ML-DFT-HSE06 gives a Tl dopant on a Bi site in TbBi$_{2}$O$_{4}$Br in P4/mmm, no. 123 (remark: further charges may be stable; 4f levels left out) a transition level above valence band (0/-1) of 0.94 eV.

ML-DD-RSH-CAM gives a Se vacancy in AlCrSe$_{3}$ in Pnma, no. 62 (remark: further charges may be stable) a transition level above valence band (0/-1) of 1.91 eV.

ML-r²SCAN with HSE06 band edges gives a F-on-O antisite defect in Ga$_{3}$Mo$_{4}$O$_{16}$F in P-1, no. 2 (remark: further charges may be stable) a transition level above valence band (0/-1) of 4.81 eV.

ML-r²SCAN+rVV10 with HSE06 band edges gives a Mg dopant on an In site in ordered In$_{0.5}$Ga$_{0.5}$As in I-42d, no. 122 (remark: further charges may be stable) a transition level above valence band (0/-1) of 0.01 eV.

ML-DFT-HSE06 predicts that In vacancy in InGaS3 in R3m (remark: further charges may be stable) has a transition level above valence band (0/-1) of 1.02 eV.

ML-DFT-HSE06 gives Co on Sr's site in SrTiN2 in P4/nmm (remark: further charges may be stable) a transition level above valence band (0/-1) of 1.54 eV.

ML-r²SCAN with HSE06 band edges gives an As vacancy in PtSi$_{3}$As$_{2}$ in P1, no. 1 (remark: further charges may be stable) a transition level above valence band (0/-1) of 0.39 eV.

ML-DFT-HSE06 gives Mg on Al's site in AlN in P63mc (remark: further charges may be stable) a transition level above valence band (0/-1) of 0.69 eV.

ML-r²SCAN with HSE06 band edges gives Sb vacancy in K9Na3Al12Sb16 in Pmmm (remark: further charges may be stable) a transition level above valence band (0/-1) of 0.90 eV.

ML-DFT-HSE06 gives V on Ga's site in InGaP2 in I-42d (remark: further charges may be stable) a transition level above valence band (0/-1) of 1.63 eV.

ML-r²SCAN+rVV10 with HSE06 band edges gives a H vacancy in RbSbH$_{2}$Cl$_{8}$ in P-1, no. 2 (remark: further charges may be stable) a transition level above valence band (0/-1) of 2.26 eV.

ML-r²SCAN+rVV10 with HSE06 band edges gives Ge vacancy in GeS2 in P42/nmc (remark: further charges may be stable) a transition level above valence band (0/-1) of 1.18 eV.

ML-DFT-HSE06 predicts that Tb vacancy in TbYS3 in C2 (remark: further charges may be stable; 4f levels left out) has a transition level above valence band (0/-1) of 0.84 eV.

ML-r²SCAN with HSE06 band edges gives a H vacancy in Ca$_{2}$(NO$_{3}$)(OH)$_{3}$ in P-62m, no. 189 (remark: further charges may be stable) a transition level above valence band (0/-1) of 2.88 eV.

ML-DFT-HSE06 predicts that a Zn-on-Cu antisite defect in CuZnGaSe$_{3}$ in C222, no. 21 (remark: further charges may be stable) has a transition level above valence band (0/-1) of 1.70 eV.

ML-r²SCAN with HSE06 band edges gives O vacancy in LiRuO3 in R3c (remark: further charges may be stable) a transition level above valence band (0/-1) of 1.38 eV.

ML-DD-RSH-CAM gives a Mg dopant on an Al site in Al$_{4}$C$_{3}$ in R-3m, no. 166 (remark: further charges may be stable) a transition level above valence band (0/-1) of 0.09 eV.

ML-r²SCAN with HSE06 band edges predicts that a C dopant on a P site in Si$_{3}$P$_{4}$ in P-43m, no. 215 (remark: further charges may be stable) has a transition level above valence band (0/-1) of 0.36 eV.

ML-r²SCAN+rVV10 with HSE06 band edges predicts that a Cr dopant on a Cu site in CuC$_{2}$N$_{3}$ in Cmcm, no. 63 (remark: further charges may be stable) has a transition level above valence band (0/-1) of 3.16 eV.

ML-DFT-HSE06 gives an In-on-Ta antisite defect in TaVInSbO$_{8}$ in Pc, no. 7 (remark: further charges may be stable) a transition level above valence band (0/-1) of 0.54 eV.

ML-DFT-HSE06 gives Os on Ta's site in AlTaO4 in I41md (remark: further charges may be stable) a transition level above valence band (0/-1) of 2.10 eV.

ML-r²SCAN+rVV10 with HSE06 band edges predicts that a Bi dopant on a Se site in YAuSe$_{2}$ in P1, no. 1 (remark: further charges may be stable) has a transition level above valence band (0/-1) of 0.56 eV.

ML-r²SCAN+rVV10 with HSE06 band edges predicts that a Sb vacancy in In$_{2}$AlSb$_{3}$ in I-4m2, no. 119 (remark: further charges may be stable) has a transition level above valence band (0/-1) of 0.41 eV.

ML-DD-RSH-CAM predicts that a Ni dopant on a Be site in Ag$_{2}$BeSiSe$_{4}$ in I-4, no. 82 (remark: further charges may be stable) has a transition level above valence band (0/-1) of 2.21 eV.